Estimates for ideal, clean interfaces

estimated r²SCAN+rVV10 run on Co₂Si (100) on TiSi₂ (021) (Cmcm) finished: work of separation = 4.87 J/m²
estimated r²SCAN+rVV10 run on Pm-3m HoHg(100) on Fm-3m NaBr(100) (remark: this method failed a lab check: work of separation) finished: work of separation = 0.52 J/m²
estimated r²SCAN+rVV10 run on R32 Ni3Se2(10-11) on P6/mmm CoSn(10-10) finished: work of separation = 1.83 J/m²
estimated r²SCAN+rVV10 run on MoC (11-20) on SrCO₃ (001) (remark: this method failed a lab check: work of separation) finished: work of separation = 1.49 J/m²
estimated r²SCAN+rVV10 run on β-W (111) on Pd₃S (001) finished: work of separation = 4.66 J/m²
estimated r²SCAN+rVV10 run on P42/mnm ZnF2(110) on F-43m AlP(110) finished: work of separation = 1.53 J/m²
estimated r²SCAN+rVV10 run on Nb (110) on RbCaF₃ (100) (remark: this method failed a lab check: work of separation) finished: work of separation = 0.7 J/m²
estimated r²SCAN+rVV10 run on PtSe₂ (0001) on Li₂CN₂ (101) (remark: this method failed a lab check: work of separation) finished: work of separation = 0.31 J/m²